formula & symmetry & method & hydrostatic pressure coefficient of the energy gap [meV/GPa] \\
\hline
monoclinic Tl3ScSb2Te6 & C2/m & ML-r2SCAN+rVV10 & -54 \\
monoclinic Hg2TeBr3 & P21/c & ML-r2SCAN+rVV10 & -50 \\
monoclinic Sr2MgTeO6 & C2/m & ML-r²SCAN & 61 \\
orthorhombic RbNH2SO3 & Pnma & ML-r²SCAN & 170 \\